Provenance: each value below was estimated by a machine-learned model emulating the named method, and none was calculated or measured. Some random noise has been added.

ML-predicted HSE06 puts the binding energy (positive if they attract) (between neutral defects) for Br on Si's site next to interstitial Fe in zinc-blende SiGe (F-43m, an ordered alloy) at about 1.84 eV.
The ML-predicted HSE06 functional places the binding energy of the added interstitial for an extra niobium atom between lattice sites added to a cluster of four Ga substituted next to a vacancy in silicon-I (remark: all defects neutral) at about 1.83 eV.
Next is a nearest-neighbor Ba_Si–Cd_Ge pair in zinc-blende SiGe (an ordered alloy), where ML-predicted HSE06 puts the binding energy (positive if bound) for neutral pair from neutral constituents at about 1.9 eV.
Going by ML-predicted HSE06, the binding energy Eb (neutral defects, positive = bound) for an Au–Ga defect pair (Au_Si–Ga_Si) in diamond cubic Si should be 0.9 eV.
If you need the E_bind (neutral pair from neutral constituents, > 0 is attractive) for the complex formed by the Zr interstitial and a substitutional vanadium dopant in diamond-cubic germanium, ML-predicted HSE06 gives 2.0 eV.
Turning to the H(i)–Na(Si) pair in zincblende SiGe (F-43m, no. 216, an ordered alloy), the ML-predicted HSE06 E_bind (energy cost of separating the pair) for neutral pair from neutral constituents amounts to 2.0 eV.
The ML-predicted HSE06 data give the E_bind (> 0 is attractive) for neutral defects for a vacancy–N defect pair (V_Ge–N_Ge) in zinc-blende SiGe (an ordered alloy) as about 2.0 eV.
According to ML-predicted HSE06, the binding energy of the complex (energy released on pairing) for neutral defects for the (Cu_{Si}–Sc_{Si}) defect complex in Si equals 1.9 eV.
For Zr on Ge's site next to interstitial Li in diamond-cubic Ge (Fd-3m), the ML-predicted HSE06 pair binding energy (isolated defects minus complex) for neutral defects is 0.9 eV.
This section concerns the complex formed when the Cr_i defect joins the vacancy-dopant cluster C2V in diamond-cubic Ge (Fd-3m), whose capture energy (drop in energy on adding one neutral interstitial to the neutral cluster) in ML-predicted HSE06 is about 4.4 eV.
Modelling a substitutional Bi impurity adjacent to a substitutional Pt impurity in diamond-cubic germanium with ML-predicted HSE06, one finds that the binding energy (positive if they attract) (between neutral defects) is about 1.57 eV.
With ML-predicted HSE06, the binding energy (energy cost of separating the pair) for neutral pair from neutral constituents for Sc on Si's site next to interstitial C in zinc-blende SiGe (F-43m, an ordered alloy) is 1.09 eV.
Density functional theory with ML-predicted HSE06 puts the incremental binding energy (separate cluster and interstitial minus the combined complex, all neutral) for the complex formed when an extra zinc atom between lattice sites joins a complex of one vacancy and one C on adjoining lattice sites in diamond-cubic Ge (Fd-3m) at 4.7 eV.
The ML-predicted HSE06 functional places the stepwise interstitial binding energy for diamond cubic Si (No. 227) containing one chlorine atom in an interstitial position attached to a vacancy decorated with three Ga on adjacent substitutional sites (remark: all defects neutral) at 5.02 eV.
